Surrogate-model predictions

| crystal | theory | remark | ideal work of separation [J/m²] |
|---|---|---|---|
| Pnma PtSi(100)/Fm-3m Rh2P(110) junction | estimated r2SCAN+rVV10 | - | 2.85 |
| P63/mmc Ru(0001)/P4/nmm ZrS(001) junction | estimated r2SCAN+rVV10 | - | 2.4 |
| Pnma Ni2Si(100) on Pm-3m Sr3BiN(110) | estimated r2SCAN+rVV10 | this method failed a lab check: work of separation | 1.59 |
| Fm-3m Co2MnSn(111)/Cmcm CaAg(111) junction | estimated r2SCAN+rVV10 | - | 2.66 |
| Pm-3m AuZn(100)/Fm-3m NdSb(100) junction | estimated r2SCAN+rVV10 | - | 1.7 |
| P42/mnm FeGa3(101)/Fdd2 Ba3P4(100) junction | estimated r2SCAN+rVV10 | - | 1.7 |
| Im-3m Li(110)/Pm-3n W(110) junction | estimated r2SCAN+rVV10 | - | 2.4 |
| C2/m TiO(20-1) on Pmna PdP2O6(010) | estimated r2SCAN+rVV10 | this method failed a lab check: work of separation | 1.7 |
| Fm-3m LaH2(110) on Cmcm Zr3AlN(001) | estimated r2SCAN+rVV10 | - | 1.4 |
| Pm-3m NbIr3(110) on P4/mmm NbIr(110) | estimated r2SCAN+rVV10 | - | 5.85 |
| P6222 TaGe2(10-10)/I41/a CaWO4(112) junction | estimated r2SCAN+rVV10 | this method failed a lab check: work of separation | 1.13 |
| C2/m Nb6C5(11-1) on Fm-3m TiC(100) | estimated r2SCAN+rVV10 | - | 3.04 |
| Im-3m Mo(110)/P-421m BaTe3(101) junction | estimated r2SCAN+rVV10 | this method failed a lab check: work of separation | 2.39 |
| Fm-3m ScS(100)/Pnma Pt3Ge2(101) junction | estimated r2SCAN+rVV10 | - | 1.85 |
| P63/mmc PtSn(10-10) on Pnma Ru2Si(100) | estimated r2SCAN+rVV10 | - | 2.93 |
| Fm-3m TiC(100) on P21/c NdSe2(100) | estimated r2SCAN+rVV10 | this method failed a lab check: work of separation | 0.8 |
| P63/mmc Ru(10-10)/P4mm BaTiO3(110) junction | estimated r2SCAN+rVV10 | this method failed a lab check: work of separation | 1.67 |
| Fd-3m LaRu2(111)/P63/mmc Dy(0001) junction | estimated r2SCAN+rVV10 | - | 2.66 |
| Pm-3m LaPd3(100)/F-43m TiPtGe(100) junction | estimated r2SCAN+rVV10 | this method failed a lab check: work of separation | 3.07 |
| P6/mmm NbAu2(10-11)/I4/mcm W5Si3(101) junction | estimated r2SCAN+rVV10 | - | 3.43 |
| F-43m ZnTe(110)/Fm-3m LiF(100) junction | estimated r2SCAN+rVV10 | - | 0.17 |
| Pmmn Cu3Sn(100) on R-3c InBO3(10-11) | estimated r2SCAN+rVV10 | this method failed a lab check: work of separation | 0.97 |
| Pm-3m CoAl(110)/Pnma YCuS2(001) junction | estimated r2SCAN+rVV10 | this method failed a lab check: work of separation | 0.88 |
| I41md NbAs(001)/I4/m Nb5Se4(110) junction | estimated r2SCAN+rVV10 | - | 2.9 |
| BaSO4(100) (baryte structure) covered by V(110) | estimated r2SCAN+rVV10 | this method failed a lab check: a work of adhesion's change between two substrates | 0.97 |
| I4/mmm Y2BiO2(101)/P63/mmc AlTi4N3(0001) junction | estimated r2SCAN+rVV10 | - | 2.32 |
| R-3m PtCoO2(0001)/Fddd TiGe2(001) junction | estimated r2SCAN+rVV10 | - | 5.88 |
| P-6m2 ZrTe(10-10)/Pnma Sr2Sn(001) junction | estimated r2SCAN+rVV10 | this method failed a lab check: work of separation | 0.84 |
| P-3m1 TiSe2(0001)/R-3 Ba2BiSbO6(01-12) junction | estimated r2SCAN+rVV10 | this method failed a lab check: work of separation | 0.38 |
| Pd(111) on HfO2(001) (tetragonal zirconia structure) | estimated r2SCAN+rVV10 | this method failed a lab check: a work of adhesion's change between two substrates | 1.32 |
| Pnma Sn2S3(001) on Pmn21 Ag3PS4(100) | estimated r2SCAN+rVV10 | - | 0.27 |
| Mo-terminated SrMoO3(001) (cubic perovskite structure) covered by Zr(0001) | estimated r2SCAN+rVV10 | this method has passed no lab check, and failed one on pairs that react | 3.74 |